Estimates for ideal, clean interfaces

At the surrogate r2SCAN+rVV10 level, P63/mmc Mg(0001) on F-43m InAs(100) (remark: this method failed a lab check: work of separation) shows an ideal work of separation of 1.4 J m-2.
According to surrogate r2SCAN+rVV10, tetragonal tantalum arsenide (103) grown on tetragonal tin dioxide (110) (remark: this method failed a lab check: work of separation) has an ideal work of separation of 1.04 J m-2.
According to surrogate r2SCAN+rVV10, cubic magnesium selenide (100) grown on cubic rubidium telluride (110) has an ideal work of separation of 0.32 J m-2.
According to surrogate r2SCAN+rVV10, R-3m Bi4Se3(0001) on I4/mmm SrGa4(101) has an ideal work of separation of 0.84 J m-2.
At the surrogate r2SCAN+rVV10 level, tetragonal yttrium disilicide (103) grown on tetragonal TaRu(110) shows an ideal work of separation of 3.61 J m-2.
At the surrogate r2SCAN+rVV10 level, C2/m TaSb2(10-1) on Pm-3m VRh3(111) shows an ideal work of separation of 2.41 J m-2.
At the surrogate r2SCAN+rVV10 level, cubic sodium(110) grown on cubic palladium diarsenide (110) shows an ideal work of separation of 1.43 J m-2.
According to surrogate r2SCAN+rVV10, Cmcm SrSn(010) on I-42d ZnCN2(110) (remark: this method failed a lab check: work of separation) has an ideal work of separation of 0.83 J m-2.
According to surrogate r2SCAN+rVV10, P4/mmm BaNb4O6(001) on P3121 Se(10-10) (remark: this method failed a lab check: work of separation) has an ideal work of separation of 0.89 J m-2.
According to surrogate r2SCAN+rVV10, cubic dysprosium dihydride (110) grown on rhombohedral tellurium trioxide (01-12) (remark: this method failed a lab check: work of separation) has an ideal work of separation of 5.14 J m-2.
According to surrogate r2SCAN+rVV10, Cmcm DyCl3(010) on C2/m MgMoO4(110) has an ideal work of separation of 0.23 J m-2.
At the surrogate r2SCAN+rVV10 level, Na(110) on MoN-ended MoN(11−20) (δ-MoN structure) (remark: this method has passed no lab check, and failed one on pairs that react) shows an ideal work of separation of 1.23 J m-2.
At the surrogate r2SCAN+rVV10 level, cubic cobalt disilicide (110) grown on cubic ZrRu(110) shows an ideal work of separation of 4.06 J m-2.
According to surrogate r2SCAN+rVV10, cubic neodymium monotelluride (100) grown on cubic bismuth silicon oxide (100) (remark: this method failed a lab check: work of separation) has an ideal work of separation of 1.51 J m-2.
According to surrogate r2SCAN+rVV10, cubic cadmium sulfide (110) grown on hafnium oxide (110) (Pca2₁) has an ideal work of separation of 0.98 J m-2.
According to surrogate r2SCAN+rVV10, monoclinic niobium diarsenide (10-1) grown on tetragonal TiGa₃(101) has an ideal work of separation of 2.09 J m-2.